{"compound": "Pt(001) deposited on PtSi(111) (MnP type)", "method": "ML-r2SCAN+rVV10", "remark": "this method failed a lab check", "interface separation energy [J/m2]": 4.0}
{"compound": "Zn(0001) deposited on Ti-terminated PbTiO3(100) (tetragonal perovskite type)", "method": "ML-r2SCAN+rVV10", "remark": "this method failed a lab check", "interface separation energy [J/m2]": 0.7}
{"compound": "Pt(001) deposited on Si-terminated Ti3SiC2(0001) (312 MAX type)", "method": "ML-r2SCAN+rVV10", "remark": "this method failed a lab check", "interface separation energy [J/m2]": 5.1}
{"compound": "Be(0001) deposited on HfN(110) (rock salt type)", "method": "ML-r2SCAN+rVV10", "remark": "this method failed a lab check", "interface separation energy [J/m2]": 3.2}
{"compound": "Cu(111) deposited on BaF2(110) (fluorite type)", "method": "ML-r2SCAN+rVV10", "remark": "this method failed a lab check", "interface separation energy [J/m2]": 0.4}
{"compound": "Pb(001) deposited on Mo2N(100) (anti-anatase type)", "method": "ML-r2SCAN+rVV10", "remark": "this method failed a lab check", "interface separation energy [J/m2]": 1.7}
{"compound": "Nb(110) deposited on Sc2Si2O7(110) (thortveitite type)", "method": "ML-r2SCAN+rVV10", "remark": "this method failed a lab check", "interface separation energy [J/m2]": 1.5}
{"compound": "Al3Sc(111) on NbB(010) (CrB structure)", "method": "ML-r2SCAN+rVV10", "remark": "this method failed a lab check", "interface separation energy [J/m2]": 3.7}
{"compound": "Cr(110) deposited on TeO2(100) (paratellurite type)", "method": "ML-r2SCAN+rVV10", "remark": "this method failed a lab check", "interface separation energy [J/m2]": 3.4}
{"compound": "Fe(110) on W2C(111) (ζ-Fe2N structure)", "method": "ML-r2SCAN+rVV10", "remark": "this method failed a lab check", "interface separation energy [J/m2]": 4.0}
{"compound": "Au(001) deposited on SnO(001) (litharge type)", "method": "ML-r2SCAN+rVV10", "remark": "this method failed a lab check", "interface separation energy [J/m2]": 1.2}
{"compound": "Fe(110) on In2O3(11−20) (corundum structure)", "method": "ML-r2SCAN+rVV10", "remark": "this method failed a lab check", "interface separation energy [J/m2]": 2.6}
{"compound": "W(110) deposited on WO3(−101) (monoclinic tungsten trioxide type)", "method": "ML-r2SCAN+rVV10", "remark": "this method failed a lab check", "interface separation energy [J/m2]": 1.6}
{"compound": "Sn(100) deposited on AlN(11−20) (wurtzite type)", "method": "ML-r2SCAN+rVV10", "remark": "this method failed a lab check", "interface separation energy [J/m2]": 1.0}
{"compound": "Ni(001) deposited on TiC(110) (rock salt type)", "method": "ML-r2SCAN+rVV10", "remark": "this method failed a lab check", "interface separation energy [J/m2]": 4.9}
{"compound": "CuAu(101) on HfC(110) (rock salt structure)", "method": "ML-r2SCAN+rVV10", "remark": "this method failed a lab check", "interface separation energy [J/m2]": 3.3}
{"compound": "Sn(100) deposited on GeO2(101) (rutile structure)", "method": "ML-r2SCAN+rVV10", "remark": "this method failed a lab check", "interface separation energy [J/m2]": 1.0}
{"compound": "K(110) deposited on LiGaO2(100) (β-NaFeO2 type)", "method": "ML-r2SCAN+rVV10", "remark": "this method failed a lab check", "interface separation energy [J/m2]": 1.1}
{"compound": "Co(0001) deposited on CoSi(001) (FeSi type)", "method": "ML-r2SCAN+rVV10", "remark": "this method failed a lab check", "interface separation energy [J/m2]": 3.9}
{"compound": "Ag(111) on YSi(111) (CrB structure)", "method": "ML-r2SCAN+rVV10", "remark": "this method failed a lab check", "interface separation energy [J/m2]": 1.9}
{"compound": "Ru(0001) deposited on HfSi(111) (FeB type)", "method": "ML-r2SCAN+rVV10", "remark": "this method failed a lab check", "interface separation energy [J/m2]": 4.5}
{"compound": "Co(0001) on MgF2(110) (rutile structure)", "method": "ML-r2SCAN+rVV10", "remark": "this method failed a lab check", "interface separation energy [J/m2]": 0.6}
{"compound": "Ag(001) deposited on V2C(110) (ζ-Fe2N type)", "method": "ML-r2SCAN+rVV10", "remark": "this method failed a lab check", "interface separation energy [J/m2]": 2.6}
{"compound": "CuPd(110) deposited on Ta-terminated Ta2N(0001) (ε-Fe2N type)", "method": "ML-r2SCAN+rVV10", "remark": "this method failed a lab check", "interface separation energy [J/m2]": 5.0}
{"compound": "Ir(111) on Sn-ended SrSnO3(010) (orthorhombic perovskite structure)", "method": "ML-r2SCAN+rVV10", "remark": "this method failed a lab check", "interface separation energy [J/m2]": 2.1}
{"compound": "Sr(001) deposited on TiC(001) (rock salt type)", "method": "ML-r2SCAN+rVV10", "remark": "this method failed a lab check", "interface separation energy [J/m2]": 1.2}
{"compound": "CuPd(110) deposited on Al-terminated AlB2(10−14) (aluminium diboride type)", "method": "ML-r2SCAN+rVV10", "remark": "this method failed a lab check", "interface separation energy [J/m2]": 3.3}
{"compound": "Rh(001) deposited on C-terminated MoC(0001) (tungsten carbide type)", "method": "ML-r2SCAN+rVV10", "remark": "this method failed a lab check", "interface separation energy [J/m2]": 6.3}
{"compound": "Ta(110) deposited on VSi-terminated V3Si(001) (A15 type)", "method": "ML-r2SCAN+rVV10", "remark": "this method failed a lab check", "interface separation energy [J/m2]": 4.8}
{"compound": "Ni(111) deposited on SnO2(101) (rutile type)", "method": "ML-r2SCAN+rVV10", "remark": "this method failed a lab check", "interface separation energy [J/m2]": 2.2}
{"compound": "NiAl(110) on Mo2N(001) (anti-anatase structure)", "method": "ML-r2SCAN+rVV10", "remark": "this method failed a lab check", "interface separation energy [J/m2]": 3.0}
{"compound": "Al3Sc(111) deposited on YF3(111) (β-YF3 type)", "method": "ML-r2SCAN+rVV10", "remark": "this method failed a lab check", "interface separation energy [J/m2]": 0.7}